Estimates, from a fitted model

Columns: ML-estimated highest Γ-point phonon frequency [cm^-1]; ML-estimated Debye temperature [K]
La2SbOsO6F3: 839, 340
RbGaH4: 1821, 200
PdC4S2I2: 1693, 150
Fd-3m Si0.53Ge0.47: 455, 480
TbSrCoO4: 671, 430
Ag2RhF6: 551, 200
NbOBr3: 764, 150
RbSeGeN: 929, 210